Machine-learning estimates, not calculations

R3m KNO3(11-20) on Fddd Sc2S3(001) / ML-predicted r2SCAN+rVV10 / work of separation: 0.66 J/m²